Compound	Space group	Case	Theory	Remark	Result
amorphous Fe56Ni18W7B19	-	-	ML-DFT-r2SCAN	a learned potential made the glass	⟨CN⟩ 12.2
YBS3O12	C2/c	nitrogen-for-oxygen substitution, in the growth environment that most promotes this defect	ML-r2SCAN with HSE06 band edges	further charges may be stable	energy of formation for net charge 0 with the electron chemical potential at the VBM 3.64 eV
Hg2Mg2OF6	Fd-3m	-	ML-DFT-r2SCAN	-	Fröhlich coupling constant α for holes 8.7
Rb2AgAlH6	Cmce	-	ML-DFT-r2SCAN	-	Fröhlich coupling constant α for holes 3.7
LaPdPt2	P4/mmm	-	ML-DFT-r2SCAN	-	C13 113 GPa
SrAlIrO6	P-31c	at T = 300 K	ML-DFT-r2SCAN	-	percent of heat-carrying phonon scattering due to four-phonon processes 5.06
Y3MnRuS7	P6_3	-	ML-r2SCAN and HSE06	-	max. polar LO freq. 389 cm^-1
MgZn2N2	P-3m1	(01-11) surface, from the bulk band edges	ML-DFT-HSE06	-	E_vac − E_CBM 2.62 eV
AcCuAl5	P4/mmm	-	ML-DFT-r2SCAN	-	C11 141 GPa
Ce10C4Br15	P-1	-	ML-r2SCAN+rVV10	-	transverse acoustic velocity 1.63 km/s
BiCr3Ti4O12	Im-3	-	ML-r2SCAN+U	-	unscreened intraband plasma energy 1.38 eV
C16H12FBrO2Se	P-1	-	ML-r2SCAN+rVV10 shifted to the HSE06 gap	-	direct absorption edge (α = 10 μm⁻¹) 4.07 eV
Sc4Cu12Ag3Sb2Pd9	Pm	-	ML-DFT-r2SCAN	-	absorption cross section per particle volume (C_abs/V) for a small sphere immersed in water, 700 to 1350 nm 5.36 μm²/μm³
ZrCu3	P63/mmc	-	ML-DFT-r2SCAN	-	C12 113 GPa
K on H-terminated diamond(001)	-	-	ML-r2SCAN with HSE06 band edges	this method failed a lab check	p-type Schottky barrier 1.42 eV
NdIr2Si2	Pmm2	-	ML-DFT-r2SCAN	-	ZPVE 38.5 meV/atom
Mg6Ti2Se5S5	Pc	-	ML-r2SCAN+rVV10	-	volume 21.1 Å^3/atom
La2PtSn4	Amm2	-	ML-DFT-r2SCAN	-	formation energy with SOC -0.87 eV/atom
CaB2C2	Cmce	-	ML-DFT-r2SCAN	-	ZPVE 117 meV/atom
Dy6Y4Mg5S20	Pnnm	-	ML-r2SCAN+rVV10	-	transverse acoustic velocity 3.01 km/s
CaZnSiC	P4/nmm	-	ML-DFT-r2SCAN	-	reflectivity at 550 nm 40.6 %
C13H16I2N4O	P-1	-	ML-r2SCAN+rVV10 shifted to the HSE06 gap	-	Δn at 589 nm 0.73
Ag3B3Al2	C2/m	-	ML-DFT-r2SCAN	-	C11 224 GPa
strontium orthostannate	Pbam	at T = 300 K	ML-DFT-r2SCAN	-	κph ∥ c 11.2 W/m-K
LaAlTeO6	P-31c	at T = 300 K	ML-DFT-r2SCAN	-	percent of heat-carrying phonon scattering due to four-phonon processes 3.82
La9Si2PC3	P-6	-	ML-r2SCAN+rVV10	-	absorption cross section per particle volume (C_abs/V) for a small sphere immersed in water, 400 to 700 nm 15.3 μm²/μm³
Mg3Au4Al	P4/mmm	-	ML-DFT-r2SCAN	-	daylight transmission at 10 nm thickness 18.5 %
La2Ir4Zn3Al	Fmm2	-	ML-DFT-r2SCAN	-	longitudinal wave velocity 3.95 km/s
Cu3Au(111) deposited on ZrO2(101) (tetragonal zirconia type)	-	-	ML-r2SCAN+rVV10	this method failed a lab check	Young contact angle θY 118 deg
Sc2PdGe2	P2/m	-	ML-DFT-r2SCAN	-	average interband ε₂ between 800 and 2500 nm 26.5
La5Ir6In11	Cmmm	-	ML-DFT-r2SCAN	-	DOS at the Fermi level 0.428 per eV per atom
Y2AgSn3	Imm2	-	ML-DFT-r2SCAN	-	imaginary part of the interband dielectric function at 1 eV 32.5